Calculated results with some random noise added

[approximate DFT-HSE06] monoclinic HfZrO₄ [Pc], pair made of substitutional F on the O site and a Hf monovacancy, alloy in an ordered configuration (remark: the host may rearrange around F_O–v_Hf(0); F_O–v_Hf can rearrange into a lower defect; v_Hf(0) can rearrange into a lower defect; the host may rearrange around v_Hf(0); v_Hf can rearrange into a lower defect): binding energy Eb (neutral defects, > 0 is attractive) = 4.77 eV
[approximate DFT-HSE06] h-BN [P6₃/mmc], pair made of a B monovacancy and a N monovacancy (remark: the host may rearrange around v_B–v_N(+1); v_B can rearrange into a lower defect): binding energy Eb (V_B⁰ + V_N⁺¹ → (V_B–V_N)⁺¹, > 0 is attractive) = 3.84 eV